Hf3Zr4Ti3Nb4Zn5 (R3m) by ML-r2SCAN => electron-phonon resistivity at 300 K 116 μΩ·cm
tetragonal Pd<sub>3</sub>S (I4/mmm, tetragonal) by ML-r2SCAN => electron-phonon resistivity at 300 K 42.2 μΩ·cm
tetragonal Nb<sub>2</sub>Si (I4/mcm, tetragonal) by ML-r2SCAN => electron-phonon resistivity at 300 K 42.4 μΩ·cm
FeTi3 (Fm-3m) by ML-PBEsol with spin–orbit coupling => electron-phonon resistivity at 300 K 58 μΩ·cm